At the ML-r2SCAN+rVV10 with HSE06 band edges level, a CaSO4 (010)/Ba2ZnSb2 (010) stack shows a hole barrier from the film into the substrate of -5.6 eV.
At the ML-r2SCAN+rVV10 with HSE06 band edges level, a KDyS2 (10-14)/monoclinic Ga2O3 (100) stack (remark: 4f levels left out) shows a hole barrier from the film into the substrate of 2.3 eV.